| formula | space group | system | functional | remark | result |
|---|---|---|---|---|---|
| CaV5Fe3O16 | R3 | - | ML-r2SCAN+U | - | estimated dE_g^dir/d ln V 1.22 eV |
| AgScN2O7 | C2 | - | ML-r²SCAN | - | mdh* 8.6 m0 |
| Ca3InP3 | Pnma | indium on the phosphorus site | ML-r2SCAN with HSE06 band edges | further charges may be stable | charge-state transition level (0/+) under the CBM 1.03 eV |
| Ge2Po2Te3 | P-4m2 | - | ML-r²SCAN | - | crystal binding energy relative to isolated atoms 2.66 eV per atom |
| LaBiOSe2 | P4/nmm | - | ML-r2SCAN with spin–orbit coupling | - | conduction band spin splitting parameter αc 0.0000 eV Å |
| MnTiVO4 | P4122 | - | ML-r2SCAN+U shifted to the HSE06 gap | - | estimated onset energy in excess of the band gap Eg 0.101 eV |
| ZnBeS2 | P21/m | at a temperature of 300 K | ML-r²SCAN | - | four-phonon scattering as a percentage of all scattering of heat-carrying phonons 7.2 |
| C4H4N6S4Be | P212121 | - | ML-r2SCAN+rVV10 | - | calculated density 1.78 g/cm^3 |
| non-crystalline Nb2O5-Ta2O5-TiO2-In2O3 (molar ratio 60.2:13.3:23:3.5) | - | - | ML-r2SCAN+rVV10 | a learned potential made the glass | average number of nearest neighbors per cation 5.58 |
| MnMgSi2 | I41/amd | - | ML-r²SCAN | - | daylight transmittance of a 10 nm film 21.4 % |
| CaSc4Rh5 | P4/mmm | - | ML-r²SCAN | - | minimum plasma frequency 4.27 eV |
| Al4Sb3P | P-43m | at a temperature of 300 K | ML-r2SCAN+rVV10 | - | median phonon lifetime (heat-carrying modes) 139 ps |
| CaMn2(PO4)2 | Amm2 | - | ML-r2SCAN+U | - | calculated density 3.47 g/cm^3 |
| Ru5Si3 | Cm | - | ML-r²SCAN | - | interband ε2 at 2 eV 26.8 |
| Ga4Rh3Pd | P4/mmm | - | ML-r²SCAN | - | calculated density 10.4 g/cm^3 |
| Cu3NiTe2S2 | Cmm2 | - | ML-r²SCAN | - | abs((N_↑ − N_↓)/(N_↑ + N_↓)) at EF 2.1 % |